compound  symmetry  case  method  remark  result
Ta8Fe7CoC7N  I-42m, no. 121  (001) face  ML-PBEsol  -  surface formation energy 2.21 J m⁻²
a-ZrO2–SnO2 (68 mol% ZrO2, 32 mol% SnO2)  -  -  ML-r2SCAN+rVV10  a learned potential made the glass  formation energy -3.05 eV per atom
a-Si7As27Sb5Te57Se4 (at.%)  -  -  ML-HSE06  a learned potential made the glass  estimated gap without tail states 1.43 eV
TbAuSn  F-43m, no. 216  -  ML-r2SCAN  -  static dielectric constant 20.7
TeSO  Pbca, no. 61  Te-site vacancy (V_Te)  ML-HSE06  further charges may be stable  (0/+1) charge transition level above the VBM 0.59 eV
GeSi11C12  P31m, no. 157  (10-10) face  ML-r2SCAN  -  surface formation energy 3.00 J m⁻²
CaLaB3S7  P21, no. 4  Sb substitutional on S (Sb_S)  ML-HSE06  further charges may be stable  (0/+1) charge transition level above the VBM 1.33 eV
amorphous W80Si12Fe8 oxide  -  -  ML-r2SCAN+rVV10  a learned potential made the glass  density 5.08 g/cm3
Lu2CdO4  C2/m, no. 12  (001) face, from the bulk band edges  ML-r2SCAN  -  ionization potential 6.19 eV
Sb2N5F11  C2/c, no. 15  -  ML-r2SCAN+rVV10  -  formation enthalpy -1.68 eV per atom
SrMg6Zr8Ga8Co2  Pmm2  -  ML-r2SCAN  -  formation enthalpy -0.41 eV per atom
AgMgAsO4  I-4  N on O's site  ML-DD-RSH-CAM  further charges may be stable  (-1/0) charge transition level above the VBM 3.97 eV
Ti12H9GdSe2O8  Cc, no. 9  -  ML-r2SCAN+rVV10  -  estimated energy gap 0.00 eV
triiron silicide (111)/cesium bromide (100) interface  -  -  ML-r2SCAN+rVV10 with HSE06 band edges  this method failed a lab check  n-SBH 1.78 eV
Y4Se3  Cmmm, no. 65  -  ML-r2SCAN  -  resistivity ρ at 300 K 68 μΩ cm
Fm-3m Li2S(110) on Pm-3m LaAlO3(110)  -  -  ML-r2SCAN+rVV10 with HSE06 band edges  -  ΔEv (film relative to the substrate) 1.49 eV
a-Mo37Ti23N40 (at.%)  -  -  ML-r2SCAN  a learned potential made the glass  density 7.17 g/cm3
Cu2MnSiS4  I-42m, no. 121  neutral S-site vacancy (V_S), S-rich  ML-r2SCAN  -  energy of formation 3.18 eV
MoPt5  Cmmm, no. 65  (010) face  ML-r2SCAN  -  work function 5.34 eV
GaSbS  Pnma, no. 62  -  ML-r2SCAN  -  r2SCAN electronic dielectric constant 9.1
HfSeS  R3m, no. 160  Os substitutional on Se (Os_Se)  ML-DD-RSH-CAM  further charges may be stable  (0/+1) charge transition level above the VBM 0.64 eV
orthorhombic dicalcium stannide  -  Sb substitutional on Sn (Sb_Sn)  ML-HSE06  further charges may be stable  (0/+1) charge transition level above the VBM 0.39 eV
P-3m1 SrMg2Bi2(0001) on Fm-3m ZrN(100)  -  -  ML-r2SCAN+rVV10  this method failed a lab check  work of separation per unit area 1.15 J m⁻²
Sc6Bi5Te  C2/m  (010) surface  ML-PBEsol  -  work function 3.97 eV
CaLaAgSeS2  R3m, no. 160  (11-20) face  ML-r2SCAN+rVV10  -  surface formation energy 0.78 J m⁻²
Tm3Pd4Fe  R-3m, no. 166  (0001) face  ML-r2SCAN  -  work function 3.59 eV
Ag3Sn  P63/mmc, no. 194  -  ML-r2SCAN  -  average linear thermal expansivity at T = 300 K 22.7 ppm/°C
junction between silver niobate and LaxY1−xLuO3 (x = 0.5), (001) orientation, at the in-plane lattice constant of PrScO3  -  -  an ML model of a dielectric-dependent hybrid + spin-orbit coupling  this method failed a lab check  ΔEc (second layer relative to the first layer) 3.93 eV
strontium peroxide  I4/mmm, no. 139  -  ML-r2SCANh  without LO-TO splitting  highest phonon wavenumber at q = 0 (without LO–TO splitting) 949 1/cm
amorphous As50Sb20Se30  -  -  ML-r2SCAN+D3  a learned potential made the glass  estimated gap without tail states 1.28 eV
Sc2Rh5BeB2  P4/mbm, no. 127  (310) face  ML-r2SCAN  -  surface formation energy 2.39 J m⁻²
CrRh4Ga5  P4/mmm, no. 123  -  ML-r2SCAN  -  incompressibility 182 GPa